Machine-learning estimates for materials that may not exist.

## WMn2P12 (space group P-1)
ML-DFT-r2SCAN results
static relative permittivity: 25.1

## BaNbBSbO7 (space group P-1)
ML-PBE0 results
static relative permittivity: 17.6

## C13H13FO4S (space group P-1)
ML-r2SCAN and r2SCAN+rVV10 results
static relative permittivity: 3.71

## BaCdO2 (space group R-3m)
ML-DFT-r2SCAN results
static relative permittivity: 21.1

## Mo2SiO4 (space group Fddd)
ML-r2SCAN+U and HSE06 results
static relative permittivity: 9.1

## SrCd3O4 (space group R-3m)
ML-DFT-r2SCAN results
static relative permittivity: 19.5

## Mg2La4CuPtO10 (space group Amm2)
ML-r2SCAN and HSE06 results
static relative permittivity: 25.3

## BiAlO3 (space group Pcca)
ML-DFT-r2SCAN results
static relative permittivity: 23.6

## TlCdCl3 (space group Pnma)
ML-r2SCAN and r2SCAN+rVV10 results
static relative permittivity: 13.0

## Ba4MgSi2N6 (space group Fddd)
ML-DFT-r2SCAN results
static relative permittivity: 22.3

## Sb2O2Se (space group C2/c)
ML-r2SCAN and r2SCAN+rVV10 results
static relative permittivity: 28.1

## Ga2SiN3 (space group C2/c)
ML-DFT-r2SCAN results
static relative permittivity: 10.9

## C10H9ClO2 (space group P-1)
ML-r2SCAN and r2SCAN+rVV10 results
static relative permittivity: 3.89

## BaCoSbO5 (space group C2/c)
ML-r2SCAN+U and HSE06 results
static relative permittivity: 14.9

## Sr2SiS4 (space group P2_1/c)
ML-r2SCAN and r2SCAN+rVV10 results
static relative permittivity: 11.7

## In(IO3)3 (space group P6_3)
ML-r2SCAN0 results
static relative permittivity: 8.3